Wherever a method is named below, the value is a machine-learned estimate of what it would give, not a calculation or measurement. Some random noise has been added.

Modelling a-Sc2O3 on Si3Ge(001) with the Mn_i defect at the interface (remark: an idealized interface; a learned potential made the glass) with ML-estimated r2SCAN, one finds that the interfacial segregation energy (energy at the preferred interface site, taking the semiconductor interior as zero) is about -0.3 eV.
Within the ML-estimated r2SCAN+rVV10 approximation, the work of adhesion (energy per area to part the interface into relaxed surfaces, leaving the impurity where the energy is lower) for an overlayer of niobium(110) on lithium tantalate (10-10) (lithium niobate structure) with 1.00 ML of F at the buried interface (remark: this method failed a lab check: a work of adhesion's change between two substrates) takes the value 0.94 J/m2.
Question: For indium(101) bonded to titanium disilicide (010) (C54 structure) with a sheet density of 8.6e14 B atoms per cm² in between (remark: not checked against measurements), what is the interfacial work of separation (both surfaces relaxed, impurity retained by the one that binds it more strongly) in ML-estimated r2SCAN? Answer: 0.60 J/m2.
System: the ruthenium(0001)/silicon nitride (10-10) (β-silicon nitride structure) junction incorporating 4.5e14 C atoms per square centimetre (remark: this method failed its lab check); functional: ML-estimated r2SCAN+rVV10; work of separation after relaxation: 2.66 J/m2.
For the binding energy for neutral defects (positive = bound) for C at the Te position paired with Re at the Cd position in cubic cadmium(II) telluride, the ML-estimated HSE06 value is about 3.26 eV.
The relaxed separation work obtained with ML-estimated r2SCAN for bismuth(0001) bonded to nickel monosilicide (111) (MnP structure) with an amount of N equivalent to 0.43 ML in between (remark: not checked against measurements) is 0.6 J/m2.
For a system consisting of the silver(111)/tungsten monoboride (112) (α-MoB structure) stack with 5.2e14 atoms/cm² of C between the layers (remark: this method has passed no lab check, and failed one on pairs that react), the ML-estimated r2SCAN+rVV10 relaxed work of separation is 1.8 J/m2.
With exchange and correlation described by ML-estimated r2SCAN, the solute segregation energy (energy with the dopant at its preferred interface site less that with it in the semiconductor) for the Zr5Te4/silicon(110) heterointerface hosting the Al_Si substitutional defect (remark: an idealized interface) is -1.45 eV.
The ML-estimated r2SCAN data give the relaxed work of separation (impurity left on the energetically preferred surface) for the CuPd(110)-on-yttrium fluoride (001) (β-YF3 structure) interface carrying C at an areal density of 10.3 nm^-2 (remark: not checked against measurements) as 0.4 J/m2.
This section concerns the Sr_Ge–As_Ge complex in zincblende Si0.5Ge0.5 (chemically ordered alloy), whose binding energy (energy released on pairing) for neutral defects in ML-estimated HSE06 is about 1.1 eV.
With the ML-estimated r2SCAN+rVV10 functional, the relaxed work of adhesion for the silver(001)/dititanium nitride (101) (anti-rutile structure) interface with 8.2 atoms/nm² of Ti (remark: this method has passed no lab check, and failed one on pairs that react) works out to 3.3 J/m2.
Checked the ML-estimated r2SCAN+rVV10 relaxed work of adhesion for the indium(101)/TiSi-ended pentatitanium trisilicide (10-11) (Mn5Si3 structure) interface after the addition of F at a coverage of 1.08 ML (remark: this method has passed no lab check, and failed one on pairs that react) and got about 0.42 J/m2.
Result for the O–Ti complex (O_i–Ti_i) in Ge, ML-estimated HSE06 level, pair binding energy for neutral pair from neutral constituents (energy cost of separating the pair): 1.1 eV.
The table lists the ML-estimated r2SCAN segregation energy per dopant atom for Mg occupying one Si site in the interfacial region of manganese monosilicide (FeSi type)/SiGe(100) (remark: an idealized interface) as about -2.13 eV.
The value we adopt for the ML-estimated HSE06 binding energy (positive if they attract) (between neutral defects) of an interstitial H atom next to an interstitial Na atom (H_{i}–Na_{i}) in tetragonal SrTiO3 (I4/mcm, tetragonal) is about 0.52 eV.
For the work of separation (relaxed, with the impurity staying on whichever surface gives the lower energy) for titanium nitride (001) in contact with tantalum(V) nitride (110) (pseudobrookite structure) across an interface containing 9.8e14 S atoms per square centimetre (remark: not checked against measurements), the ML-estimated r2SCAN value is 0.4 J/m2.
For the S-on-Ge substitution at the TiPt3/germanium(100) interface (remark: an idealized interface), the segregation energy (energy change on moving the dopant from inside the semiconductor to its most stable interface site) expected from ML-estimated r2SCAN is -1.1 eV.
For the Zr_i defect at the silicon(100) face beneath a layer of a-Y2O3 (remark: an idealized interface; a learned potential made the glass), the segregation energy expected from ML-estimated r2SCAN is -1.9 eV.
